| Crystal | Symmetry | Case | Theory | Work function [eV] |
|---|---|---|---|---|
| hexagonal AgAuSb | P6₃mc | (101̄0) surface plane | ML-DFT (PBEsol) | 4.60 |
| orthorhombic Hf₂ZrFe₆Co₁₂Pt₃ | Immm | (001) surface plane | ML-DFT (r2SCAN) | 4.55 |
| tetragonal TiFe₃Ir₂Rh₃ | P4mm | (111) surface plane | ML-DFT (r2SCAN) | 4.46 |
| NiIrGa2 | P21 | (100) surface | ML-DFT (r2SCAN) | 4.69 |